Neural-network predictions for known or invented materials (not simulated directly):

At the ML-DFT (r2SCAN) level, Ca2ZnN2 (C2/m) shows an electronic dielectric constant of 6.00.